Surrogate-model predictions

- monoclinic O₂Zr [P2₁/c], barium–niobium complex (Ba_Zr–Nb_Zr): ML-HSE binding energy ((Ba_Zr-Nb_Zr)′′ formed from Ba_Zr′′ + Nb_Zr×, positive if bound) 0.2 eV